Predictions of a model fitted to DFT for real and hypothetical materials

Mn3Nb2Ni6Hg4Pt3 (R-3m)
functional: ML-DFT-r2SCAN
formation energy: -0.21 eV/atom

Nb2NiSe6 (C2/m)
functional: ML-r²SCAN+rVV10
formation energy: -0.77 eV/atom

Lu3Zr2Si3 (Cmcm)
functional: ML-DFT-r2SCAN
formation energy: -0.75 eV/atom

VZn2Cu2P3O14 (P-1)
functional: ML-DFT-HSE06
formation energy: -1.95 eV/atom